Wherever a method is named below, the value is a machine-learned estimate of what it would give, not a calculation or measurement. Some random noise has been added.

Going by ML-estimated r²SCAN, the bulk-to-interface transfer energy (dopant energy at the best interface site minus that in the semiconductor) for interstitial B at the interface of Si(110) with an overlayer of PtTe2 (remark: an idealized interface) should be about -3.2 eV.
Entry for a single Ti interstitial sitting between the Cr3Ga film and the Si(001) surface (remark: an idealized interface): ML-estimated r²SCAN dopant segregation energy = about -2.5 eV.
ML-estimated r²SCAN segregation energy (energy change on moving the dopant from inside the semiconductor to its most stable interface site) for one Sc atom in an interstitial position at the plane of contact between La2O3 and Ge(001) (remark: an idealized interface; a learned potential made the glass): -5.7 eV.
We report the ML-estimated r²SCAN segregation energy (best interface site versus semiconductor bulk, negative values favour pile-up) for the Zr interstitial at the interface of Si3Ge(001) with an overlayer of HfO2 (remark: an idealized interface; a learned potential made the glass) as -1.6 eV.
For one Cr atom in an interstitial position at the buried interface of Hf-covered Si(110) (remark: an idealized interface), the ML-estimated r²SCAN bulk-to-interface transfer energy (dopant energy at the best interface site minus that in the semiconductor) is about -2.2 eV.
The segregation energy (minimum dopant energy over interface sites minus its energy within the semiconductor) for the Sb/Ge(001) interface with substitutional Bi on the Ge site (remark: an idealized interface), according to ML-estimated r²SCAN, is -1.3 eV.
Property: bulk-to-interface transfer energy (dopant energy at the best interface site minus that in the semiconductor); system: a single H interstitial at the buried interface of PtGe (MnP type)-covered Si(111) (remark: an idealized interface); ML-estimated r²SCAN value: about -0.8 eV.
Result for a substitutional In atom at the interface between Cu (fcc) and Ge(001) (remark: an idealized interface), ML-estimated r²SCAN level, dopant segregation energy (best interface site relative to the semiconductor interior, negative if the interface is preferred): about -0.77 eV.
In this work, the best-site segregation energy (interface minus semiconductor interior) for an extra C atom between lattice sites at the interface of Si(001) with an overlayer of ErLaO3 (remark: an idealized interface; a learned potential made the glass) at the ML-estimated r²SCAN level is -2.7 eV.
The ML-estimated r²SCAN functional places the dopant segregation energy (positive if the dopant prefers the semiconductor interior to every interface site) for one C atom in an interstitial position sitting between the C49-TiSi2 film and the Ge(111) surface (remark: an idealized interface) at -3.5 eV.
Checked the ML-estimated r²SCAN segregation energy (dopant energy at the best interface site minus that inside the semiconductor) for a substitutional Be atom sitting between the LaC2 film and the Si(001) surface (remark: an idealized interface) and got -1.59 eV.
Method: ML-estimated r²SCAN; property: interfacial segregation energy (energy at the preferred interface site, taking the semiconductor interior as zero); structure: O at an interstitial site at the interface of Ta0.9Nb0.1O2.5 on Si(001) (remark: an idealized interface; a learned potential made the glass); value: -1.33 eV.
In this work, the interfacial dopant segregation energy for the Zr_i defect at an interface site in the Y3Au2/Si(001) stack (remark: an idealized interface) at the ML-estimated r²SCAN level is -2.91 eV.
The entry for the Ti interstitial at the interface of Si(001) with an overlayer of Mo2B (remark: an idealized interface) records the ML-estimated r²SCAN segregation energy (negative when the best interface site is more stable than a site inside the semiconductor) as about -1.5 eV.
Applied to Sn substituting for Ge at the interface that Ge(110) forms with Ti5Si3 (Mn5Si3 type) (remark: an idealized interface), ML-estimated r²SCAN gives the interfacial segregation energy (energy at the preferred interface site, taking the semiconductor interior as zero) as about -0.44 eV.
Note on substitutional Ga on the Si site at the interface of Si(001) with an overlayer of ScSb (relaxed from COD 1527139) (remark: an idealized interface): interface segregation energy (referenced to the dopant inside the semiconductor, negative if the best interface site attracts it) with ML-estimated r²SCAN is -1.1 eV.
The predicted solute segregation energy (energy with the dopant at its preferred interface site less that with it in the semiconductor) for the EuSi2/Ge(110) heterointerface hosting C on a host lattice site (remark: an idealized interface), using ML-estimated r²SCAN, is -2.2 eV.
For an interface between Pt3Ga (relaxed from COD 1523390) and Si(001) containing the Co_i defect (remark: an idealized interface), the ML-estimated r²SCAN best-site segregation energy is -1.8 eV.
